Estimated by a model fitted to DFT

Fm-3m zirconium dodecaboride (100) on a P42/nmc zirconia (001) substrate
functional: surrogate r2SCAN+rVV10
remark: this method failed a lab check: work of separation
work of separation: 2.26 J/m²

Fm-3m copper (110) on a Pnma barium iodide (101) substrate
functional: surrogate r2SCAN+rVV10
remark: this method failed a lab check: work of separation
work of separation: 0.7 J/m²

P21/m zirconium trisulfide (001) on a Pca21 hafnium oxide (100) substrate
functional: surrogate r2SCAN+rVV10
work of separation: 0.34 J/m²

Cmcm ZrSi(001) on P6/mmm BaAg5(0001)
functional: surrogate r2SCAN+rVV10
work of separation: 2 J/m²

Im-3m lithium (111) on a P4/nmm lanthanum oxychloride (001) substrate
functional: surrogate r2SCAN+rVV10
remark: this method failed a lab check: work of separation
work of separation: 0.38 J/m²

Pm-3n Mo3Ge (110) on an I-43m Pd16S7 (110) substrate
functional: surrogate r2SCAN+rVV10
work of separation: 3.98 J/m²

F-43m silicon carbide (100) on an I213 Hg3S2Cl2 (100) substrate
functional: surrogate r2SCAN+rVV10
work of separation: 2.55 J/m²

C2/c Cu6Sn5 (110) on an I-42d magnesium germanium phosphide (110) substrate
functional: surrogate r2SCAN+rVV10
remark: this method failed a lab check: work of separation
work of separation: 1.41 J/m²